## melt-quenched amorphous Te-Ga-Ge (14 at.% Ga and 9 at.% Ge, balance Te)
ML-r²SCAN+rVV10 results
remark: a learned potential made the glass
volumetric mass density: 5.5 g cm⁻³

## melt-quenched amorphous titanium lanthanum aluminum strontium oxide (Ti0.39La0.28Al0.19Sr0.14O1.625)
ML-r²SCAN+rVV10 results
remark: a learned potential made the glass
volumetric mass density: 4.6 g cm⁻³

## melt-quenched amorphous Sb-As-Te-S (17 at.% As, 15 at.% Te and 12 at.% S, balance Sb)
ML-r²SCAN+rVV10 results
remark: a learned potential made the glass
volumetric mass density: 5.6 g cm⁻³

## a-Zr-Y-Co (21 at.% Y and 4 at.% Co, balance Zr)
ML-DFT-r2SCAN results
remark: a learned potential made the glass
volumetric mass density: 6.1 g cm⁻³